Formula, Space group, Functional, Static dielectric constant
Sr2Ho2O5, No. 12, ML-r2SCAN, 14.3
LaPS3, Pna21, ML-r2SCAN, 14.9
CoBr2, Ibam, ML-r2SCAN and r2SCAN+rVV10, 5.04
VMnO4, No. 98, ML-r2SCAN+U and HSE06, 17.6